Calculated results with some random noise added

According to approximate HSE06 hybrid DFT, F incorporated on the O sublattice complexed with Al incorporated on the Hf sublattice (FO–AlHf) in monoclinic ordered Hf0.5Zr0.5O2 [No. 7] (ordered alloy phase) has a binding energy (positive = bound) for neutral defects of 4.5 eV.
At the approximate HSE06 hybrid DFT level, Br_i migration in anatase TiO2 (1+ charge state) shows an E_mig for 3D diffusion of 0.65 eV.
According to approximate HSE06 hybrid DFT, a N interstitial complexed with Mn incorporated on the Ga sublattice (N_i–Mn_Ga) in hexagonal GaN has a binding energy (positive = bound) for Mn_Ga^{+1} + N_i^{+1} → (Mn_Ga-N_i)^{+2} of 0.79 eV.
According to approximate HSE06 hybrid DFT, Ge incorporated on the Ga sublattice complexed with C incorporated on the O sublattice (GeGa–CO) in β-Ga2O3 [No. 12] (remark: the host may rearrange around C_O–Ge_Ga(+7); C_O–Ge_Ga(+7) may not be converged; C_O–Ge_Ga(+5) may not be converged; the host may rearrange around C_O–Ge_Ga(+5)) has a charge-state transition level (+5/+7) under the CBM of 2.98 eV.